According to ML-hybrid DFT (HSE06), N on S's site in BeGaAsS (R3m) (remark: further charges may be stable) has an ε(0/-) − Ev of 0.01 eV.
At the ML-hybrid DFT (HSE06) level, a N-for-Te substitution in BiSbTe3 (R3m) (remark: further charges may be stable) shows an ε(0/-) − Ev of 0.00 eV.
According to ML-hybrid DFT (HSE06), a P antisite on the Sr site in Li4Ba2SrP4 (Immm) (remark: further charges may be stable) has an ε(0/-) − Ev of 0.46 eV.
According to ML-hybrid DFT (HSE06), a vacancy on the Ag sublattice in AgIn2PS2 (I-4m2) (remark: further charges may be stable) has an ε(0/-) − Ev of 0.09 eV.
At the ML-r2SCAN with HSE06 band edges level, a vacancy on the Hf sublattice in Ba2HfZrN4 (I-4) (remark: further charges may be stable) shows an ε(0/-) − Ev of 1.80 eV.
At the ML-hybrid DFT (HSE06) level, a N-for-O substitution in orthorhombic perovskite SrHfO3 (Pnma) (remark: further charges may be stable) shows an ε(0/-) − Ev of 2.22 eV.
At the ML-r2SCAN+rVV10 with HSE06 band edges level, Te vacancy in CdGa2Te4 (I-4) (remark: further charges may be stable) shows an ε(0/-) − Ev of 1.24 eV.
According to ML-r2SCAN with HSE06 band edges, Pt on Ta's site in Bi7Ta3O18 (P1) (remark: further charges may be stable) has an ε(0/-) − Ev of 0.73 eV.
According to ML-r2SCAN with HSE06 band edges, a N-for-O substitution in Dy2O3 (C2/m) (remark: further charges may be stable; 4f levels left out) has an ε(0/-) − Ev of 1.99 eV.
At the ML-DD-RSH-CAM level, a vacancy on the Se sublattice in MgCd3Se4 (I-42m) (remark: further charges may be stable) shows an ε(0/-) − Ev of 2.90 eV.
At the ML-r2SCAN+rVV10 with HSE06 band edges level, a vacancy on the Na sublattice in NaPrTe2 (Fd-3m) (remark: further charges may be stable; 4f levels left out) shows an ε(0/-) − Ev of 0.04 eV.
At the ML-hybrid DFT (HSE06) level, an In antisite on the S site in SrIn2S4 (Fddd) (remark: further charges may be stable) shows an ε(0/-) − Ev of 2.64 eV.
At the ML-r2SCAN+rVV10 with HSE06 band edges level, a Se self-interstitial in Sn2TeSe (R3m) (remark: further charges may be stable) shows an ε(0/-) − Ev of 0.03 eV.
According to ML-hybrid DFT (HSE06), a Si-for-N substitution in BaBe2N2 (I4/mcm) (remark: further charges may be stable) has an ε(0/-) − Ev of 2.08 eV.
According to ML-hybrid DFT (HSE06), a vacancy on the Cr sublattice in Rb2Cr2NpS6 (C2/m) (remark: further charges may be stable) has an ε(0/-) − Ev of 1.06 eV.
According to ML-r2SCAN with HSE06 band edges, In on V's site in Ra2VN3 (Cmce) (remark: further charges may be stable) has an ε(0/-) − Ev of 0.87 eV.
At the ML-DD-RSH-CAM level, F vacancy in NaMgF3 (Fdd2) (remark: further charges may be stable) shows an ε(0/-) − Ev of 9.34 eV.
At the ML-r2SCAN with HSE06 band edges level, a Mg-for-Ga substitution in BeGaSiBN4 (I-4) (remark: further charges may be stable) shows an ε(0/-) − Ev of 0.83 eV.
At the ML-hybrid DFT (HSE06) level, N on Se's site in Ba2B4Se13 (P21/c) (remark: further charges may be stable) shows an ε(0/-) − Ev of 0.80 eV.
At the ML-r2SCAN with HSE06 band edges level, Al on Ge's site in Ge (Fd-3m) (remark: further charges may be stable) shows an ε(0/-) − Ev of 0.02 eV.
According to ML-hybrid DFT (HSE06), B vacancy in KBe2(BO3)F2 (R32) (remark: further charges may be stable) has an ε(0/-) − Ev of 3.25 eV.
According to ML-r2SCAN+rVV10 with HSE06 band edges, a vacancy on the Ag sublattice in AgZn2InSe4 (P6_3mc) (remark: further charges may be stable) has an ε(0/-) − Ev of 0.09 eV.
According to ML-r2SCAN with HSE06 band edges, a N-for-O substitution in LiGeGaO4 (I-4) (remark: further charges may be stable) has an ε(0/-) − Ev of 3.38 eV.
At the ML-r2SCAN with HSE06 band edges level, a Sn-for-Sb substitution in Na3SbO3 (I-43m) (remark: further charges may be stable) shows an ε(0/-) − Ev of 1.91 eV.